Estimates for ideal, clean interfaces

When P4/mbm Nb3B2(110) on Fm-3m CaO(100) is calculated with ML-estimated r²SCAN+rVV10 (remark: this method failed a lab check: work of separation), the work per unit area to separate the interface into two free surfaces is 1.4 J/m².
We ran ML-estimated r²SCAN+rVV10 on a K(110)/Li-terminated LiAlO<sub>2</sub>(101) (γ-LiAlO2 structure) stack (remark: this method failed a lab check: a work of adhesion's change between two substrates) and found that its reversible work per unit area to separate the interface into two free surfaces is 0.4 J/m².
When Fm-3m TaN(100) on Fmmm Cs2P3(111) is calculated with ML-estimated r²SCAN+rVV10 (remark: this method failed a lab check: work of separation), the work per unit area to separate the interface into two free surfaces is 0.7 J/m².
We ran ML-estimated r²SCAN+rVV10 on an Im-3m W(100)/I-42d ZnSiAs<sub>2</sub>(110) stack (remark: this method failed a lab check: work of separation) and found that its work per unit area to separate the interface into two free surfaces is 3.3 J/m².